Al0.5625Ga0.4375As0.375Sb0.625/Zn0.5Mg0.5Se on InP(110) | ML-HSE06 + SOC (remark: this method failed a lab check) | conduction band lineup (Zn₀.₅Mg₀.₅Se measured from Al₀.₅₆₂₅Ga₀.₄₃₇₅As₀.₃₇₅Sb₀.₆₂₅) -0.38 eV
GaP/Al₀.₈₁₂₅In₀.₁₈₇₅P on a (110) AlAs substrate | ML-HSE06 + SOC (remark: this method failed a lab check) | conduction band lineup (In₀.₁₈₇₅Al₀.₈₁₂₅P measured from GaP) -0.10 eV
GaP₀.₃₇₅As₀.₆₂₅/AlAs on a (110) In₀.₀₆₂₅Ga₀.₉₃₇₅As substrate | ML-HSE06 + SOC (remark: this method failed a lab check) | conduction band lineup (AlAs measured from GaAs₀.₆₂₅P₀.₃₇₅) 0.06 eV
Zn₀.₂₅Cd₀.₅Mg₀.₂₅Se/CdS on a (001) InP substrate | ML-HSE06 + SOC (remark: this method failed a lab check) | conduction band lineup (CdS measured from Zn₀.₂₅Cd₀.₅Mg₀.₂₅Se) -0.33 eV
In0.5625Al0.1875Ga0.25As/MgSe0.3125Te0.6875 on AlAs0.25Sb0.75(001) | ML-HSE06 + SOC (remark: this method failed a lab check) | conduction band lineup (MgSe₀.₃₁₂₅Te₀.₆₈₇₅ measured from In₀.₅₆₂₅Al₀.₁₈₇₅Ga₀.₂₅As) 1.31 eV
Ga₀.₁₈₇₅In₀.₈₁₂₅As/Al₀.₂₅Ga₀.₇₅As₀.₁₂₅Sb₀.₈₇₅ on a (001) In₀.₂₅Ga₀.₇₅As substrate | ML-HSE06 + SOC (remark: this method failed a lab check) | conduction band lineup (Al₀.₂₅Ga₀.₇₅As₀.₁₂₅Sb₀.₈₇₅ measured from In₀.₈₁₂₅Ga₀.₁₈₇₅As) 0.93 eV
AlSb₀.₅As₀.₅/AlSb₀.₁₈₇₅As₀.₈₁₂₅ on a (001) GaAs₀.₈₇₅Sb₀.₁₂₅ substrate | ML-HSE06 + SOC (remark: this method failed a lab check) | conduction band lineup (AlAs₀.₈₁₂₅Sb₀.₁₈₇₅ measured from AlAs₀.₅Sb₀.₅) -0.03 eV
ZnTe₀.₆₈₇₅S₀.₃₁₂₅/In₀.₂₅Al₀.₂₅Ga₀.₅As₀.₉₃₇₅Sb₀.₀₆₂₅ on a (001) GaSb substrate | ML-HSE06 + SOC (remark: this method failed a lab check) | conduction band lineup (In₀.₂₅Al₀.₂₅Ga₀.₅As₀.₉₃₇₅Sb₀.₀₆₂₅ measured from ZnS₀.₃₁₂₅Te₀.₆₈₇₅) -0.64 eV
ZnTe₀.₆₂₅S₀.₃₇₅/Cd₀.₃₇₅Zn₀.₆₂₅Se on a (110) InP substrate | ML-HSE06 + SOC (remark: this method failed a lab check) | conduction band lineup (Zn₀.₆₂₅Cd₀.₃₇₅Se measured from ZnS₀.₃₇₅Te₀.₆₂₅) -0.58 eV
In₀.₁₈₇₅Ga₀.₈₁₂₅As₀.₀₆₂₅Sb₀.₉₃₇₅/GaSb on a (001) Al₀.₅₆₂₅Ga₀.₄₃₇₅Sb substrate | ML-HSE06 + SOC (remark: this method failed a lab check) | conduction band lineup (GaSb measured from In₀.₁₈₇₅Ga₀.₈₁₂₅As₀.₀₆₂₅Sb₀.₉₃₇₅) 0.16 eV
Al₀.₅₆₂₅Ga₀.₄₃₇₅As₀.₄₃₇₅Sb₀.₅₆₂₅/Ga₀.₄₃₇₅Al₀.₅₆₂₅As on a (110) ZnS₀.₃₇₅Te₀.₆₂₅ substrate | ML-HSE06 + SOC (remark: this method failed a lab check) | conduction band lineup (Al₀.₅₆₂₅Ga₀.₄₃₇₅As measured from Al₀.₅₆₂₅Ga₀.₄₃₇₅As₀.₄₃₇₅Sb₀.₅₆₂₅) -0.18 eV
Zn0.5625Cd0.4375Se/Zn0.625Cd0.3125Mg0.0625Se on ZnTe(001) | ML-HSE06 + SOC (remark: this method failed a lab check) | conduction band lineup (Zn₀.₆₂₅Cd₀.₃₁₂₅Mg₀.₀₆₂₅Se measured from Zn₀.₅₆₂₅Cd₀.₄₃₇₅Se) 0.11 eV
Al₀.₈₇₅In₀.₁₂₅N/Mg₀.₂₅Cd₀.₂₅Zn₀.₅O on a (0001) AlN substrate | ML-HSE06 + SOC (remark: this method failed a lab check) | conduction band lineup (Mg₀.₂₅Cd₀.₂₅Zn₀.₅O measured from In₀.₁₂₅Al₀.₈₇₅N) -1.23 eV
InP₀.₄₃₇₅As₀.₅₆₂₅/In₀.₇₅Al₀.₂₅As₀.₀₆₂₅Sb₀.₉₃₇₅ on a (001) Al₀.₆₈₇₅Ga₀.₃₁₂₅Sb substrate | ML-HSE06 + SOC (remark: this method failed a lab check) | conduction band lineup (In₀.₇₅Al₀.₂₅As₀.₀₆₂₅Sb₀.₉₃₇₅ measured from InAs₀.₅₆₂₅P₀.₄₃₇₅) 0.77 eV
In₀.₁₈₇₅Al₀.₀₆₂₅Ga₀.₇₅As/AlP₀.₈₇₅As₀.₁₂₅ on a (001) GaAs substrate | ML-HSE06 + SOC (remark: this method failed a lab check) | conduction band lineup (AlAs₀.₁₂₅P₀.₈₇₅ measured from In₀.₁₈₇₅Al₀.₀₆₂₅Ga₀.₇₅As) -0.16 eV
CdSe₀.₆₂₅S₀.₃₇₅/In₀.₉₃₇₅Al₀.₀₆₂₅P₀.₆₈₇₅Sb₀.₃₁₂₅ on a (001) GaSb substrate | ML-HSE06 + SOC (remark: this method failed a lab check) | conduction band lineup (In₀.₉₃₇₅Al₀.₀₆₂₅P₀.₆₈₇₅Sb₀.₃₁₂₅ measured from CdS₀.₃₇₅Se₀.₆₂₅) 0.15 eV
GaSb/In₀.₈₇₅Al₀.₁₂₅As₀.₇₅Sb₀.₂₅ on a (001) InAs substrate | ML-HSE06 + SOC (remark: this method failed a lab check) | conduction band lineup (In₀.₈₇₅Al₀.₁₂₅As₀.₇₅Sb₀.₂₅ measured from GaSb) -0.70 eV
In₀.₃₁₂₅Al₀.₆₈₇₅As₀.₁₈₇₅P₀.₈₁₂₅/CdS on a (110) Ge substrate | ML-HSE06 + SOC (remark: this method failed a lab check) | conduction band lineup (CdS measured from In₀.₃₁₂₅Al₀.₆₈₇₅As₀.₁₈₇₅P₀.₈₁₂₅) -0.75 eV
Al₀.₁₈₇₅In₀.₈₁₂₅As/Al₀.₅Ga₀.₅As₀.₁₂₅Sb₀.₈₇₅ on a (001) GaAs₀.₀₆₂₅Sb₀.₉₃₇₅ substrate | ML-HSE06 + SOC (remark: this method failed a lab check) | conduction band lineup (Al₀.₅Ga₀.₅As₀.₁₂₅Sb₀.₈₇₅ measured from In₀.₈₁₂₅Al₀.₁₈₇₅As) 1.03 eV
Hg0.5Mg0.5Te/Hg0.5Zn0.0625Cd0.4375Te on CdSe0.625Te0.375(001) | ML-HSE06 + SOC (remark: this method failed a lab check) | conduction band lineup (Hg₀.₅Zn₀.₀₆₂₅Cd₀.₄₃₇₅Te measured from Hg₀.₅Mg₀.₅Te) -0.41 eV
AlSb₀.₆₈₇₅As₀.₃₁₂₅/Ga₀.₅₆₂₅Al₀.₄₃₇₅As on a (110) Ge substrate | ML-HSE06 + SOC (remark: this method failed a lab check) | conduction band lineup (Al₀.₄₃₇₅Ga₀.₅₆₂₅As measured from AlAs₀.₃₁₂₅Sb₀.₆₈₇₅) 0.54 eV
In₀.₇₅Al₀.₁₈₇₅Ga₀.₀₆₂₅As/Ga₀.₅In₀.₅Sb on a (110) InAs substrate | ML-HSE06 + SOC (remark: this method failed a lab check) | conduction band lineup (In₀.₅Ga₀.₅Sb measured from In₀.₇₅Al₀.₁₈₇₅Ga₀.₀₆₂₅As) 0.72 eV
Ga₀.₈₇₅Al₀.₁₂₅Sb/AlSb₀.₈₇₅As₀.₁₂₅ on a (001) GaSb substrate | ML-HSE06 + SOC (remark: this method failed a lab check) | conduction band lineup (AlAs₀.₁₂₅Sb₀.₈₇₅ measured from Al₀.₁₂₅Ga₀.₈₇₅Sb) 0.32 eV
In0.5Ga0.5P/In0.25Ga0.75P on InP(001) | ML-HSE06 + SOC (remark: this method failed a lab check) | conduction band lineup (In₀.₂₅Ga₀.₇₅P measured from In₀.₅Ga₀.₅P) 0.02 eV